Surrogate-model predictions

{"formula": "monoclinic Ni₃Sn₄(001)/L12 ThRh₃(111)", "xc": "ML-estimated r2SCAN+rVV10", "work of interfacial separation [J/m^2]": 2.97}
{"formula": "hexagonal Hf₅Al₃N(10-10)/tetragonal Ta₂B(001)", "xc": "ML-estimated r2SCAN+rVV10", "work of interfacial separation [J/m^2]": 4.07}
{"formula": "orthorhombic BaPd(010)/cubic InAs(110)", "xc": "ML-estimated r2SCAN+rVV10", "remark": "this method failed a lab check: work of separation", "work of interfacial separation [J/m^2]": 1.09}
{"formula": "bcc Na(110)/cubic FeNi₃(111)", "xc": "ML-estimated r2SCAN+rVV10", "work of interfacial separation [J/m^2]": 1.52}
{"formula": "cubic HfRu(110)/tetragonal Zr₂Si(101)", "xc": "ML-estimated r2SCAN+rVV10", "work of interfacial separation [J/m^2]": 3.39}
{"formula": "cubic ScAl₃(100)/cubic CsF(100)", "xc": "ML-estimated r2SCAN+rVV10", "remark": "this method failed a lab check: work of separation", "work of interfacial separation [J/m^2]": 0.82}
{"formula": "WC-type ZrTe(10-10)/cubic TiPtGe(100)", "xc": "ML-estimated r2SCAN+rVV10", "remark": "this method failed a lab check: work of separation", "work of interfacial separation [J/m^2]": 1.24}
{"formula": "Pm-3m Cu3Au(100) on Fm-3m VN(100)", "xc": "ML-estimated r2SCAN+rVV10", "work of interfacial separation [J/m^2]": 1.97}
{"formula": "orthorhombic YGe(001)/orthorhombic PdGe(101)", "xc": "ML-estimated r2SCAN+rVV10", "work of interfacial separation [J/m^2]": 1.91}
{"formula": "Al₃Sc(111) bonded to LiCl(001) (rock salt structure)", "xc": "ML-estimated r2SCAN+rVV10", "remark": "this method failed a lab check: a work of adhesion's change between two substrates", "work of separation (WoS) [J/m^2]": 0.33}
{"formula": "orthorhombic SrRuO₃(100)/cubic SrN₂O₆(110)", "xc": "ML-estimated r2SCAN+rVV10", "remark": "this method failed a lab check: work of separation", "work of interfacial separation [J/m^2]": 1.16}
{"formula": "orthorhombic TiGe₂(010)/orthorhombic P(010)", "xc": "ML-estimated r2SCAN+rVV10", "remark": "this method failed a lab check: work of separation", "work of interfacial separation [J/m^2]": 0.6}